crystal; method; remark; work of separation W_sep [J m⁻²]
Re (0001)/hexagonal MoTe2 (0001) stack; ML-r2SCAN+rVV10; this method failed a lab check; 1.4
RbBr (100)/cubic CdS (110) stack; ML-r2SCAN+rVV10; this method failed a lab check; 0.3